Estimates from a network trained on simulations for real and hypothetical materials:

Calculations on the (010) surface of BIr3La [No. 8] with ML-r²SCAN yield a γ_surf of 1.97 J m-2. Calculations on the (101) surface of YScHf2P4 [P2/m] with ML-r²SCAN yield a γ_surf of 1.05 J m-2. Calculations on the (013) surface of B3BeV4 [No. 38] with ML-r²SCAN yield a γ_surf of 3.65 J m-2. Calculations on the (010) surface of C8CoPd9SbZr9 [No. 44] with ML-GGA-PBEsol yield a γ_surf of 1.46 J m-2. With ML-r²SCAN, we obtain for the (20-1) surface of Ba2Bi2O2S3 [No. 12] a γ_surf of 0.34 J m-2. With ML-r2SCAN+rVV10, we obtain for the (110) surface of Cu2O7Ta2 [No. 227] a γ_surf of 1.43 J m-2. With ML-r2SCAN+rVV10, we obtain for the (010) surface of Cu2HgSnSe4 [Pmn21] a γ_surf of 0.31 J m-2. With ML-r²SCAN, we obtain for the (101) surface of BHf [No. 62] a γ_surf of 2.75 J m-2. Calculations on the (111) surface of Mg20PdSe21 [No. 12] with ML-r²SCAN yield a γ_surf of 0.53 J m-2. Calculations on the (010) surface of BiTe3Y4 [No. 65] with ML-r2SCAN+rVV10 yield a γ_surf of 0.60 J m-2. Calculations on the (10-10) surface of CaCu2Zn [No. 194] with ML-r²SCAN yield a γ_surf of 1.08 J m-2. With ML-r²SCAN, we obtain for the (0001) surface of Ir3PtIn4 [R-3m] a γ_surf of 1.00 J m-2. Calculations on the (31-2) surface of Ba8Zn2Ga [C2/m] with ML-r²SCAN yield a γ_surf of 0.37 J m-2. With ML-r²SCAN, we obtain for the (11-22) surface of Cu10FeNi2Sb3 [No. 189] a γ_surf of 1.01 J m-2. Calculations on the (015) surface of FeScZr2 [No. 71] with ML-r²SCAN yield a γ_surf of 1.72 J m-2. Calculations on the (0001) surface of HfMg35 [P-6m2] with ML-LDA yield a γ_surf of 0.69 J m-2. Calculations on the (210) surface of AgPdScY [No. 99] with ML-r²SCAN yield a γ_surf of 1.26 J m-2. With ML-r²SCAN, we obtain for the (11-1) surface of Bi5Se2 [No. 15] a γ_surf of 0.22 J m-2. With ML-r2SCAN+U, we obtain for the (10-2) surface of AgFeLi2Mg2O6 [No. 8] a γ_surf of 0.99 J m-2. With ML-r2SCAN+rVV10, we obtain for the (001) surface of C13H14I2N2Zn [No. 11] a γ_surf of 0.10 J m-2. Calculations on the (10-17) surface of CTi2Zn2 [No. 166] with ML-r²SCAN yield a γ_surf of 1.58 J m-2. Calculations on the (011) surface of CdCsDySe3 [No. 63] with ML-r2SCAN+rVV10 yield a γ_surf of 0.48 J m-2. With ML-r²SCAN, we obtain for the (201) surface of LaW2AsO9 [C2/c] a γ_surf of 0.40 J m-2. Calculations on the (100) surface of F2Fe2O9Pt2 [No. 7] with ML-r²SCAN yield a γ_surf of 0.89 J m-2.